Estimated by a model fitted to DFT

formula, method, work of separation [J/m²]
P63/mmc Sc2O2S(0001) on I41/amd TaBO4(100), estimated r2SCAN+rVV10, 1.31
tetragonal TiH2 (112) on a hexagonal Er (0001) substrate, estimated r2SCAN+rVV10, 2.56
tetragonal Ag2BaGeS4 (001) on a tetragonal SnO2 (100) substrate, estimated r2SCAN+rVV10, 0.63
hexagonal ZrNi3 (0001) on a cubic VRh3 (100) substrate, estimated r2SCAN+rVV10, 4.68